These calculated values have been blurred a little, so none is exact

approximate HSE06 predicts that a complex of Mg substituting for Hf and Sc substituting for Hf in monoclinic HfO2 has a -1/-3 level, VBM-referenced of 1.36 eV.
approximate HSE06 predicts that carbon at an oxygen site in α-Al2O3 [R-3c] has a position of the -1/-2 level above the VBM of 5.65 eV.
approximate HSE06 predicts that Zn on Al's site next to interstitial H in wurtzite AlN [P63mc] has a ε(0/-2) above the valence band maximum of 4.25 eV.
approximate HSE06 gives a Ta_Zr substitution beside nitrogen replacing an oxygen atom in baddeleyite (ZrO2) (remark: N_O–Ta_Zr(+8) may not be converged; N_O–Ta_Zr(+6) may not be converged) a E(+8/+6) − E_VBM of 0.36 eV.
approximate HSE06 predicts that the nearest-neighbour configuration of N at a site normally held by C and the C vacancy in 4H-SiC has a thermodynamic charge transition level (+3/+2) from the valence band of 1.38 eV.
approximate HSE06 gives the N_O-Zr_Si complex in α-quartz SiO2 [P3221] a ε(+1/0) − E_V of 1.32 eV.
approximate HSE06 predicts that Si substituting for In beside substitutional N on the O sublattice in bixbyite In2O3 (remark: N_O–Si_In(+5) has rearranged away from the named sites; N_O–Si_In(+5) may not be converged; the host may rearrange around N_O–Si_In(+5)) has a ε(+5/+4) − E_V of 0.39 eV.